Estimated by a model fitted to DFT

With surrogate hybrid DFT (HSE06), we obtain for a vacancy of S next to interstitial F in 2H-WS2 (P63/mmc) a binding energy (positive if they attract) (v_S(0) + F_i(-1) → v_S–F_i(-1)) of 0.78 eV.
With estimated hybrid DFT (HSE06), we obtain for the F–Mn complex (Fᵢ–Mnᵢ) in diamond cubic silicon a binding energy (positive if they attract) (between neutral defects) of 1.8 eV.
Calculations on Cu on Ga's site next to Li on Ga's site in beta-Ga2O3 (C2/m) with ML-predicted hybrid DFT (HSE06) (remark: shallow levels aren't counted) yield a transition level above valence band (+1/0) of 0.96 eV.
With ML-estimated hybrid DFT (HSE06), we obtain for the Al–Al complex (AlSi–AlSi) in beta-silicon nitride a binding energy (positive if they attract) (between neutral defects) of 0.31 eV.
With ML-hybrid DFT (HSE06), we obtain for the Ta–Zn complex (TaIn–ZnIn) in bixbyite indium(III) oxide a binding energy (positive if they attract) (between neutral defects) of 2.78 eV.
With ML-hybrid DFT (HSE06), we obtain for the F–Cl complex (F_O–Clᵢ) in α-stannous oxide a binding energy (positive if they attract) (F_O(+1) + Cl_i(+1) → F_O–Cl_i(+2)) of 0.02 eV.
Calculations on the Cd–vacancy pair moving on the Hf sublattice in polar orthorhombic hafnia (6- charge state) with estimated DFT (r2SCAN) yield a migration barrier of 2.34 eV.
With ML-predicted hybrid DFT (HSE06), we obtain for the S–F complex (S_O–Fᵢ) in quartz (silicon dioxide) (P3₂21) (remark: shallow levels aren't counted) a transition level above valence band (+3/+2) of 0.12 eV.